ML-r²SCAN+rVV10 predicts that a (10$\bar{1}$0)-oriented surface of Sr$_5$As$_3$H (P6$_3$/mcm, hexagonal) (from the bulk band edges) has a valence band maximum below the vacuum level of 4.0 eV.
ML-r2SCAN gives the (010) surface of AgBO2 (Cc) (from the bulk band edges) a valence band maximum below the vacuum level of 5.1 eV.